CoAl (110) on top of X1 oxyorthosilicate-structured La2SiO5 (100) by ML-r2SCAN+rVV10 with HSE06 band edges => n-type SBH 2.69 eV